Task: estimate the ML-r2SCAN+rVV10 result for CsYTe₃O₈ in R3̄.
Answer: bulk modulus K 33.2 GPa